Estimated by a model fitted to DFT

crystal & method & work of separation per unit area [J/m²] \\
\hline
orthorhombic MgTe$_{2}$O$_{5}$ (110)/SiC (110) (F$\bar{4}$3m) junction & ML-predicted r2SCAN+rVV10 & 1.7 \\